Crystal & Method & Remark & Work of interfacial separation [J/m^2] \\
\hline
YH$_{2}$(111) (Fm$\bar{3}$m) grown on Bi$_{2}$S$_{3}$(100) (Pnma) & ML-r2SCAN+rVV10 & this method failed a lab check & 1.19 \\
P63/mmc CuScO2(10-10) on F-43m ScNiSb(100) & ML-r2SCAN+rVV10 & this method failed a lab check & 1.30 \\
AlInN$_{2}$(110) (Pmc2$_{1}$) [wurtzite (10-10)] grown on GeTe(100) (Fm$\bar{3}$m) & ML-r2SCAN+rVV10 & this method failed a lab check & 1.40 \\
Y$_{2}$BiO$_{2}$(103) (I4/mmm) grown on Cr$_{5}$B$_{3}$(101) (I4/mcm) & ML-r2SCAN+rVV10 & this method failed a lab check & 2.35 \\
Cu(100) (Fm$\bar{3}$m) grown on CsF(100) (Fm$\bar{3}$m) & ML-r2SCAN+rVV10 & this method failed a lab check & 0.36 \\
R3c BiFeO3(11-20) on I4/mmm BaO2(001) & ML-r2SCAN+rVV10 & this method failed a lab check & 0.75 \\
MgGeAs$_{2}$(100) (I$\bar{4}$2d) grown on As(0001) (R$\bar{3}$m) & ML-r2SCAN+rVV10 & this method failed a lab check & 0.53 \\
TaN(10$\bar{1}$0) (P$\bar{6}$m2) grown on KMgF$_{3}$(100) (Pm$\bar{3}$m) & ML-r2SCAN+rVV10 & this method failed a lab check & 0.80 \\
MnS(100) (Fm$\bar{3}$m) grown on Ge(100) (Fd$\bar{3}$m) & ML-r2SCAN+rVV10 & this method failed a lab check & 0.82 \\
Ir(111) (Fm$\bar{3}$m) grown on AgAlS$_{2}$(101) (I$\bar{4}$2d) & ML-r2SCAN+rVV10 & this method failed a lab check & 1.82 \\
NaF(100) (Fm$\bar{3}$m) grown on AuBr(001) (P4$_{2}$/ncm) & ML-r2SCAN+rVV10 & this method failed a lab check & 0.19 \\
LaRu$_{2}$(110) (Fd$\bar{3}$m) grown on Ga$_{2}$O$_{3}$(01$\bar{1}$2) (R$\bar{3}$c) & ML-r2SCAN+rVV10 & this method failed a lab check & 2.38 \\